# Machine-learning estimates

We ran ML-r²SCAN on MgAgKO$_{2}$ [C2/c, #15] (at 300 K) and found that its k$_{L}$ (no isotope scattering) is 2.80 W/m·K.

We ran ML-r²SCAN on $\mathrm{V_{N}}^{0}$ in Ti$_{3}$BN [Cmcm, #63] (N-rich) and found that its E$_{form}$ is 4.89 eV.

When crystalline Mo$_{3}$WC$_{4}$ in contact with amorphous HfO$_{2}$, interfacial oxygen 7 nm⁻² is calculated with ML-r²SCAN (remark: a learned potential made the glass), the unrelaxed work of separation is 2.66 J m⁻².

We ran ML-r²SCAN+rVV10 on bilayer TmOI (remark: this method failed a lab check) and found that its W$_{sep}$ is 0.261 J m⁻².

When amorphous La0.8Sc0.2S1.5 on monolayer MoS2 is calculated with ML-r²SCAN with hybrid band edges (remark: a learned potential made the glass; this method failed a lab check), the conduction band offset (insulator relative to the semiconductor) is 2.40 eV.

When 1L-SnSe$_{2}$ in contact with Ti$_{3}$C$_{2}$Cl$_{2}$ is calculated with ML-r²SCAN+rVV10 with HSE06 band edges (remark: this method failed a lab check), the E$_{c}$ − E$_{F}$ at the interface is 0.19 eV.

We ran ML-r²SCAN on OsRuY$_{2}$P$_{2}$ [P$\bar{4}$m2, #115] and found that its intraband plasma frequency is 3.57 eV.

We ran ML-r²SCAN+rVV10 with HSE06 band edges on P-62m Pd2Si(10-10) on I-42d CuAlTe2(110) (remark: this method failed a lab check) and found that its E$_{c}$ − E$_{F}$ at the interface is 1.47 eV.

We ran ML-r²SCAN on the (001) surface plane of AuCeRbS$_{3}$ [Cmcm, #63] and found that its surface energy σ is 0.38 J m⁻².

We ran ML-HSE on a-Si$_{16}$Sb$_{27}$Te$_{8}$S$_{49}$ (at.%) (remark: a learned potential made the glass) and found that its estimated band gap (tail states excluded) is 2.27 eV.

We ran ML-HSE06 + SOC on InAs/Al$_{0.375}$Ga$_{0.625}$As$_{0.625}$Sb$_{0.375}$ on GaAs$_{0.375}$Sb$_{0.625}$(001) (remark: this method failed a lab check) and found that its band offset CBM(second layer) − CBM(first layer) is 0.85 eV.

When YI$_{3}$(0001) (R$\bar{3}$)/ScNbO$_{4}$(010) (P2/c) is calculated with ML-r²SCAN+rVV10 (remark: this method failed a lab check), the ideal work of separation is 0.27 J m⁻².

When the (20$\bar{1}$) surface plane of Al$_{2}$NiS$_{4}$ [C2/m, #12] (from the bulk band edges) is calculated with ML-r²SCAN, the ionisation energy is 5.96 eV.

When a-Zr$_{34}$Cu$_{21}$Mo$_{4}$B$_{41}$ (at.%) is calculated with ML-r²SCAN (remark: a learned potential made the glass), the ΔE$_{f}$ is -0.30 eV/atom.

When V$_{7}$SbO$_{20}$ [P4/n, #85] is calculated with ML-HSE, the estimated bandgap is 2.21 eV.

When amorphous Si50S50 is calculated with ML-r²SCAN+D3 (remark: a learned potential made the glass), the formation energy E$_{f}$ is -0.43 eV/atom.

We ran ML-r²SCAN+rVV10 with HSE06 band edges on Cs$_{2}$PbCl$_{6}$(111) (Fm$\bar{3}$m) on a SnWO$_{4}$(010) (Pnna) substrate and found that its band offset VBM(film) − VBM(substrate) is -1.77 eV.

When MgCaP$_{3}$O$_{2}$N$_{5}$ [P2$_{1}$/c, #14] is calculated with ML-HSE, the optical dielectric constant is 3.51.

We ran ML-DD-RSH-CAM on S vacancy in GeSnS4 [I-4] (remark: further charges may be stable) and found that its acceptor ionization energy (0/1−) is 2.94 eV.

When Na3P [I4/mmm] is calculated with ML-r²SCAN+rVV10, quasi-harmonic to first order, the average linear CTE at 300 K (r2SCAN) is 35.6 10⁻⁶/K.

We ran ML-r²SCAN on MgB12H12 [R-3] and found that its estimated bandgap is 5.77 eV.

We ran ML-r²SCAN on the (11$\bar{2}$3) surface plane of ErKS$_{2}$ [R$\bar{3}$m, #166] and found that its surface energy σ is 0.51 J m⁻².

We ran ML-r²SCAN on the (010) surface plane of MnCrAs$_{2}$ [Pmn2$_{1}$, #31] and found that its hydrogen adsorption energy calculated with the r²SCAN functional is -0.22 eV.

When SbAs$_{3}$O$_{9}$ [Cc, #9] is calculated with ML-r²SCAN, the estimated bandgap is 3.83 eV.